Estimates for ideal, clean interfaces

Crystal & Method & Remark & Result \\
\hline
film of Cmcm YGe(001) on Pnma BaCO$_3$(100) & ML-predicted r2SCAN+rVV10 & this method failed a lab check: work of separation & ideal work of separation (W$_{sep}$) 0.86 J/m^2 \\
film of Pnma MoGe$_2$(001) on P3$_1$21 IrGe$_4$(0001) & ML-predicted r2SCAN+rVV10 & - & ideal work of separation (W$_{sep}$) 2.96 J/m^2 \\
film of Pm-3m MgPd(100) on Cmcm NbB(010) & ML-predicted r2SCAN+rVV10 & - & ideal work of separation (W$_{sep}$) 4.87 J/m^2 \\
film of C2/m Sb$_2$AsS$_2$(20-1) on Pnma La$_2$TiO$_5$(001) & ML-predicted r2SCAN+rVV10 & - & ideal work of separation (W$_{sep}$) 0.73 J/m^2 \\
Fm-3m Yb(100) on C2/c Cu6Sn5(001) & ML-predicted r2SCAN+rVV10 & - & ideal work of separation (W$_{sep}$) 2.12 J/m^2 \\
film of P2$_1$/c Pd$_7$Se$_2$(10-1) on Fd-3m SrPd$_2$(100) & ML-predicted r2SCAN+rVV10 & - & ideal work of separation (W$_{sep}$) 2.83 J/m^2 \\
film of Fd-3m Bi$_2$Ru$_2$O$_7$(110) on P6/mmm YbSi$_2$(11-20) & ML-predicted r2SCAN+rVV10 & - & ideal work of separation (W$_{sep}$) 2.31 J/m^2 \\
P3121 Te(10-10) on P-43m Cu3VS4(110) & ML-predicted r2SCAN+rVV10 & - & ideal work of separation (W$_{sep}$) 0.65 J/m^2 \\
film of Pnma Ir$_3$Si$_4$(100) on I4/mcm Ta$_2$B(001) & ML-predicted r2SCAN+rVV10 & - & ideal work of separation (W$_{sep}$) 4.33 J/m^2 \\
Sb(0001)/B-type pentoxide-type Nb$_2$O$_5$(110) stack & ML-predicted r2SCAN+rVV10 & this method failed a lab check: a work of adhesion's change between two substrates & separation work 0.36 J/m^2 \\
film of Pbcn FeAl$_3$Si$_2$(001) on P3$_1$21 IrGe$_4$(10-11) & ML-predicted r2SCAN+rVV10 & - & ideal work of separation (W$_{sep}$) 2.64 J/m^2 \\
Al3Sc(111) on BaO-ended BaZrO3(001) (cubic perovskite structure) & ML-predicted r2SCAN+rVV10 & this method failed a lab check: a work of adhesion's change between two substrates & separation work 0.84 J/m^2 \\
film of Pa-3 PdSb$_2$(100) on Fm-3m Cu(111) & ML-predicted r2SCAN+rVV10 & - & ideal work of separation (W$_{sep}$) 1.86 J/m^2 \\
film of Pnma IrGe(001) on P6$_3$/mmc Ru(0001) & ML-predicted r2SCAN+rVV10 & - & ideal work of separation (W$_{sep}$) 3.65 J/m^2 \\
film of Pm-3m Ti$_3$AlC(100) on Pm-3m TbZn(100) & ML-predicted r2SCAN+rVV10 & - & ideal work of separation (W$_{sep}$) 3.06 J/m^2 \\
film of Fm-3m Al(111) on Fm-3m Pt(100) & ML-predicted r2SCAN+rVV10 & - & ideal work of separation (W$_{sep}$) 5.33 J/m^2 \\
film of P4$_2$/mnm Ti$_2$N(110) on P-3m1 Ti$_2$O(10-10) & ML-predicted r2SCAN+rVV10 & - & ideal work of separation (W$_{sep}$) 4.56 J/m^2 \\
film of P-3m1 ZrTe$_2$(0001) on R-3m Cs$_2$O(0001) & ML-predicted r2SCAN+rVV10 & this method failed a lab check: work of separation & ideal work of separation (W$_{sep}$) 0.55 J/m^2 \\
film of P2$_1$3 PdGa(110) on Fm-3m Ag(111) & ML-predicted r2SCAN+rVV10 & - & ideal work of separation (W$_{sep}$) 2.13 J/m^2 \\
film of F-43m ZnS(110) on P31c Si$_3$N$_4$(10-10) & ML-predicted r2SCAN+rVV10 & - & ideal work of separation (W$_{sep}$) 1.51 J/m^2 \\
film of P6/mmm TaB$_2$(0001) on Pmmn Cu$_3$Sn(001) & ML-predicted r2SCAN+rVV10 & - & ideal work of separation (W$_{sep}$) 3.7 J/m^2 \\
film of P2$_1$2$_1$2$_1$ BaSiO$_3$(001) on P6$_3$/mmc SrAgP(10-10) & ML-predicted r2SCAN+rVV10 & - & ideal work of separation (W$_{sep}$) 0.58 J/m^2 \\
Ag(111)/Al-terminated aluminium diboride-type AlB$_2$(0001) stack & ML-predicted r2SCAN+rVV10 & this method has passed no lab check, and failed one on pairs that react & separation work 2.17 J/m^2 \\
P6/mmm VB2(10-11) on P63mc MoN(10-11) & ML-predicted r2SCAN+rVV10 & - & ideal work of separation (W$_{sep}$) 2.99 J/m^2 \\
film of Fd-3m LaMg$_2$(111) on P6/mmm LaZn$_5$(0001) & ML-predicted r2SCAN+rVV10 & - & ideal work of separation (W$_{sep}$) 2.42 J/m^2 \\
film of Pm-3m ScPt$_3$(110) on Cmm2 V$_2$MoO$_8$(010) & ML-predicted r2SCAN+rVV10 & this method failed a lab check: work of separation & ideal work of separation (W$_{sep}$) 2.47 J/m^2 \\
film of P6/mmm NbB$_2$(10-11) on Fm-3m Rh(110) & ML-predicted r2SCAN+rVV10 & - & ideal work of separation (W$_{sep}$) 4.32 J/m^2 \\
film of P2/c ScNbO$_4$(010) on Pmc2$_1$ AlGaN$_2$(010) [wurtzite (10-10)] & ML-predicted r2SCAN+rVV10 & - & ideal work of separation (W$_{sep}$) 1.92 J/m^2 \\
film of Fm-3m Cu(111) on I-42m Cu$_2$CdGeTe$_4$(001) & ML-predicted r2SCAN+rVV10 & this method failed a lab check: work of separation & ideal work of separation (W$_{sep}$) 1.34 J/m^2 \\
film of P6$_2$22 NbGe$_2$(0001) on Pm-3m ZrRu(100) & ML-predicted r2SCAN+rVV10 & - & ideal work of separation (W$_{sep}$) 4.22 J/m^2 \\
Fd-3m PrPt2(110) on Fm-3m Co2MnGa(110) & ML-predicted r2SCAN+rVV10 & - & ideal work of separation (W$_{sep}$) 3.38 J/m^2 \\
film of Pm-3m SrHg(100) on R-3m RbTbSe$_2$(10-11) & ML-predicted r2SCAN+rVV10 & this method failed a lab check: work of separation & ideal work of separation (W$_{sep}$) 0.81 J/m^2 \\